# Neural-network predictions for possibly hypothetical materials

| Compound | Symmetry | System | Functional | Remark | Result |
|---|---|---|---|---|---|
| AgFe₂NaS₄ | I4̄ | - | ML-r2SCAN meta-GGA | - | K_0 54 GPa |
| amorphous Si71Y21Al8 oxide | - | - | ML-r2SCAN meta-GGA | a learned potential made the glass | formation energy per atom (ΔE_f) -3.10 eV atom⁻¹ |
| S₁₆W₉ | Cmcm | - | ML-r2SCAN+rVV10 | - | electron band mass 1.27 mₑ |
| Ti₃Al(101̄0)/SrTiO₃(110) | - | - | ML-r2SCAN+rVV10 with HSE06 band edges | this method failed a lab check | barrier height Φ_Bn 0.07 eV |
| Hf2Rh6Al | Fm-3m | - | ML-r2SCAN meta-GGA | - | K_0 227 GPa |
| dicalcium silicate (Ca₂SiO₄) | Pbam | - | ML-HSE06 hybrid DFT | - | E_form -2.88 eV atom⁻¹ |
| amorphous Si52Ti48 oxynitride with 18% N | - | - | an ML model of a learned potential | - | dens. 3.16 g/cm3 |
| MgSb2O4 | P42/mbc | N on O's site | ML-HSE06 hybrid DFT | further charges may be stable | E(0/-) - E_VBM 1.22 eV |
| AuGaS2 | Cc | at 300 K | ML-r2SCAN meta-GGA | - | k_L (no isotope scattering) 3.15 W/m-K |
| SiO₂/HfO₂ (amorphous, oxide dipole layer with V/W = 75/25) | - | - | ML-r2SCAN meta-GGA | a learned potential made the glass; this method failed a lab check; the HfO2 is largely crystalline | ΔV_th -0.221 V |
| V(110)/Nb₂O₅(111) stack | - | - | ML-r2SCAN+rVV10 | this method failed a lab check | interface separation energy 3.24 J/m^2 |
| melt-quenched amorphous Si–Sc–O–N (32.4 at.% Si, 2.1 at.% Sc, 61 at.% O and 4.6 at.% N) | - | - | ML-r2SCAN+rVV10 | a learned potential made the glass | formation energy per atom (E_form) -2.84 eV atom⁻¹ |
| Cl₇Li₃Sn (310) | Cm | - | ML-r2SCAN+rVV10 | - | specific surface energy 0.23 J/m^2 |
| Ge₂Ni₅Zn | Cmmm | - | ML-r2SCAN meta-GGA | - | K_0 190 GPa |
| HgIn₄P₄S | R3m | - | ML-G0W0 with spin-orbit coupling | - | estimated band gap E_g 1.09 eV |
| Fm-3m TiN(100) on Immm CsO(010) | - | - | ML-r2SCAN+rVV10 with HSE06 band edges | this method failed a lab check | barrier height Φ_Bn 1.15 eV |